Machine-learning estimates, not calculations

At the ML-predicted r²SCAN+rVV10 level, orthorhombic Mo$_2$C(101) covered by hexagonal MgB$_2$(10$\bar{1}$0) shows a work of separation (WoS) of 5.7 J m-2.
According to ML-predicted r²SCAN+rVV10, tetragonal BaHfN$_2$(001) covered by orthorhombic Sr$_3$As$_4$(110) has a work of separation (WoS) of 0.89 J m-2.
According to ML-predicted r²SCAN+rVV10, tetragonal GeO$_2$(100) covered by orthorhombic TiGe$_2$(111) (remark: this method failed a lab check: work of separation) has a work of separation (WoS) of 0.5 J m-2.
According to ML-predicted r²SCAN+rVV10, orthorhombic SrZnO$_2$(101) covered by orthorhombic Ag$_3$PS$_4$(100) has a work of separation (WoS) of 0.92 J m-2.
At the ML-predicted r²SCAN+rVV10 level, orthorhombic perovskite SrRuO$_3$(100) covered by cubic NiAl(110) shows a work of separation (WoS) of 2.35 J m-2.
According to ML-predicted r²SCAN+rVV10, orthorhombic Zr$_2$Se(010) covered by fluorite-type DyH$_2$(111) has a work of separation (WoS) of 1.8 J m-2.
At the ML-predicted r²SCAN+rVV10 level, fcc Pd(111) covered by tetragonal CuAl$_2$(101) shows a work of separation (WoS) of 4.3 J m-2.
At the ML-predicted r²SCAN+rVV10 level, Pnma Sr3SiO(001) on Pm-3m SrTiO3(110) shows a work of separation (WoS) of 1.06 J m-2.
According to ML-predicted r²SCAN+rVV10, rhombohedral LaCuO$_2$(01$\bar{1}$2) covered by hexagonal MoN(10$\bar{1}$0) (remark: this method failed a lab check: work of separation) has a work of separation (WoS) of 1.35 J m-2.
According to ML-predicted r²SCAN+rVV10, P6/mmm NbAu2(11-20) on Pm-3m Ca3PN(110) (remark: this method failed a lab check: work of separation) has a work of separation (WoS) of 1.46 J m-2.
At the ML-predicted r²SCAN+rVV10 level, cubic RbI(100) covered by cubic MgAu(100) (remark: this method failed a lab check: work of separation) shows a work of separation (WoS) of 0.44 J m-2.
At the ML-predicted r²SCAN+rVV10 level, I4/mmm WSi2(110) on P63/mmc V2GaC(0001) shows a work of separation (WoS) of 5.28 J m-2.